Compound & Method & Remark & Density [g/cm³] \\
\hline
non-crystalline Fe–Co–In–P (55 at.% Fe, 12 at.% Co, 8 at.% In and 25 at.% P) & ML-DFT (r2SCAN) & a learned potential made the glass & 7.18 \\